Compound, Theory, Remark, n-SBH [eV]
Ta2Co on GaN(000-1), ML-r2SCAN with HSE06 band edges, this method failed a lab check, 0.81
"Pt7Cu on Si(001), with segregated Te", ML-r2SCAN with HSE06 band edges, this method failed a lab check, 0.49